wurtz-stannite AgCd2GaS4(100)/cubic InP(110) interface by ML-r2SCAN+rVV10 (remark: this method failed a lab check) → work of separation 0.96 J/m²
rhombohedral Sb(0001)/rhombohedral RbNdO2(0001) interface by ML-r2SCAN+rVV10 (remark: this method failed a lab check) → work of separation 0.27 J/m²
hcp Os(0001)/2H-AgAlO2(10-10) interface by ML-r2SCAN+rVV10 (remark: this method failed a lab check) → work of separation 1.66 J/m²
cubic Rb2TeCl6(110)/orthorhombic CuSbS2(001) interface by ML-r2SCAN+rVV10 (remark: this method failed a lab check) → work of separation 0.27 J/m²
P63/mmc Mg(0001) on P4/mmm MnPt(110) by ML-r2SCAN+rVV10 (remark: this method failed a lab check) → work of separation 2.77 J/m²
Fd-3m ZrW2(111) on Fddd TiSi2(111) by ML-r2SCAN+rVV10 (remark: this method failed a lab check) → work of separation 4.69 J/m²
tetragonal Pt3Ge(101)/monoclinic AlNbO4(110) interface by ML-r2SCAN+rVV10 (remark: this method failed a lab check) → work of separation 1.09 J/m²
tetragonal CoSn2(110)/rock-salt LiF(100) interface by ML-r2SCAN+rVV10 (remark: this method failed a lab check) → work of separation 0.26 J/m²